Machine-learning estimates, not calculations

Q: What does ML-estimated HSE06 give for the complex formed by a Mn atom occupying a Hf lattice site and an interstitial N atom (Mn_{Hf}–N_{i}) in monoclinic HfO2 (space group P2_1/c) (remark: shallow levels aren't counted)?
A: The (6-/5-) CTL above the VBM is 5.69 eV.